Source of all values: a machine-learned model estimating the named method's output, not calculations or measurements. Some random noise has been added.

The ML-predicted HSE06 result for the pair binding strength (energy by which the neutral pair lies below its separate neutral constituents) of a single Mn interstitial directly beside vanadium at a site normally held by Ca in fluorite CaF2 is 4.25 eV.
Our ML-predicted HSE06 estimate of the defect-pair binding energy for a defect pair in α-Al2O3 with Te substituting for O next to a single W interstitial (remark: all defects neutral) is about 0.5 eV.
Based on ML-predicted HSE06, the binding energy (cost of moving the two defects far apart, all species neutral) for one Ni atom in an interstitial position in the first coordination shell of Sn on the Zn sublattice in ZnO (P63mc) is estimated at 0.9 eV.
The binding energy (cost of moving the two defects far apart, all species neutral) for one B atom in an interstitial position directly beside one N atom in place of a host As atom in BAs (F-43m), according to ML-predicted HSE06, is 4.2 eV.
The ML-predicted HSE06 result for the binding energy (neutral pair relative to its separate neutral parts, positive if bound) of the Bi_N substitutional defect next to W at an interstitial site in AlN is 1.7 eV.
